Surrogate-model predictions

{"compound": "CaMoO₄(101) (I4₁/a)/LiO(0001) (P6₃/mmc) interface", "method": "ML-r2SCAN+rVV10", "separation work [J m⁻²]": 1.21}
{"compound": "Mg(0001) deposited on HfN(110)", "method": "ML-r2SCAN+rVV10", "remark": "this method has passed no lab check, and failed one on pairs that react", "ideal work of separation (W_sep) [J m⁻²]": 2.22}
{"compound": "HfB₂(0001) (P6/mmm)/GaN(0001)A (P6₃mc) interface", "method": "ML-r2SCAN+rVV10", "remark": "this method failed a lab check: work of separation", "separation work [J m⁻²]": 4.98}
{"compound": "P63/mmc Ti3Al(10-10) on Pm-3m Sc3InN(100)", "method": "ML-r2SCAN+rVV10", "separation work [J m⁻²]": 3.09}
{"compound": "TiAl₃(112) (I4/mmm)/CsBr(110) (Pm3̄m) interface", "method": "ML-r2SCAN+rVV10", "remark": "this method failed a lab check: work of separation", "separation work [J m⁻²]": 0.38}
{"compound": "Fm-3m LaBi(100) on Pm-3m Sr3SnO(100)", "method": "ML-r2SCAN+rVV10", "separation work [J m⁻²]": 0.99}
{"compound": "Pt₂B(0001) (P6₃/mmc)/ScAl₃(111) (Pm3̄m) interface", "method": "ML-r2SCAN+rVV10", "separation work [J m⁻²]": 4.23}
{"compound": "Fm-3m Au(100) on Cm ScAl3N4(010) [wurtzite (11-20)]", "method": "ML-r2SCAN+rVV10", "remark": "this method failed a lab check: work of separation", "separation work [J m⁻²]": 1.51}
{"compound": "Sr₂Sn(001) (Pnma)/NaMgF₃(010) (Pnma) interface", "method": "ML-r2SCAN+rVV10", "separation work [J m⁻²]": 0.57}
{"compound": "ErMg(111) (Pm3̄m)/TlI(010) (Cmcm) interface", "method": "ML-r2SCAN+rVV10", "remark": "this method failed a lab check: work of separation", "separation work [J m⁻²]": 1.56}
{"compound": "NaYS₂(101̄4) (R3̄m)/InP(110) (F4̄3m) interface", "method": "ML-r2SCAN+rVV10", "separation work [J m⁻²]": 0.65}
{"compound": "Fm-3m Al(111) on P63/mmc Hf(10-11)", "method": "ML-r2SCAN+rVV10", "separation work [J m⁻²]": 3.14}